# ML estimates for known or invented materials

[ML-hybrid DFT (HSE06)] BaCu2Se2 [Pnma], Se vacancy (remark: further charges may be stable): E(0/-) - E_VBM = 1.48 eV
[ML-r2SCAN+rVV10 with HSE06 band edges] Sb2S3 [C2/m], aluminum incorporated on the antimony sublattice (remark: further charges may be stable): E(0/-) - E_VBM = 1.51 eV
[ML-hybrid DFT (HSE06)] ordered YSc0.5Al0.5N2 [Pmc21], missing yttrium atom (remark: further charges may be stable): E(0/-) - E_VBM = 0.82 eV
[ML-DD-RSH-CAM] Cu2ZnHfS4 [I-42m], missing sulfur atom (remark: further charges may be stable): E(0/-) - E_VBM = 2.55 eV
[ML-hybrid DFT (HSE06)] ordered Cd0.5Zn0.5Se [Cm], lithium incorporated on the cadmium sublattice (remark: further charges may be stable): E(0/-) - E_VBM = 0.05 eV
[ML-r2SCAN with HSE06 band edges] NaSrP3O9·3H2O [P-1], missing oxygen atom (remark: further charges may be stable): E(0/-) - E_VBM = 6.15 eV
[ML-r2SCAN+rVV10 with HSE06 band edges] Rb2HgSe2 [C2/m], Se on Rb's site (remark: further charges may be stable): E(0/-) - E_VBM = 1.23 eV
[ML-DD-RSH-CAM] Ba2ZnSb2 [Ibam], lithium incorporated on the zinc sublattice (remark: further charges may be stable): E(0/-) - E_VBM = 0.00 eV
[ML-r2SCAN+rVV10 with HSE06 band edges] NaGaSe2 [I-4m2], oxygen incorporated on the selenium sublattice (remark: further charges may be stable): E(0/-) - E_VBM = 1.99 eV
[ML-hybrid DFT (HSE06)] In2O3 [Ia-3], scandium incorporated on the indium sublattice (remark: further charges may be stable): E(0/-) - E_VBM = 3.50 eV
[ML-hybrid DFT (HSE06)] MgIn2SnAs4 [I-42m], aluminum incorporated on the tin sublattice (remark: further charges may be stable): E(0/-) - E_VBM = 0.02 eV
[ML-r2SCAN with HSE06 band edges] AgAlO2 [Pna21], Al vacancy (remark: further charges may be stable): E(0/-) - E_VBM = 1.44 eV
[ML-DD-RSH-CAM] B1 AlN, missing nitrogen atom (remark: further charges may be stable): E(0/-) - E_VBM = 5.57 eV
[ML-r2SCAN with HSE06 band edges] Ba3Sc4O9 [R-3m], magnesium incorporated on the scandium sublattice (remark: further charges may be stable): E(0/-) - E_VBM = 0.77 eV
[ML-r2SCAN with HSE06 band edges] ordered AcB2I0.125Br0.875O4 [Fdd2], zirconium incorporated on the actinium sublattice (remark: further charges may be stable): E(0/-) - E_VBM = 4.50 eV
[ML-r2SCAN with HSE06 band edges] Ag2ZnSnS4 [I-4], Al on Sn's site (remark: further charges may be stable): E(0/-) - E_VBM = 0.09 eV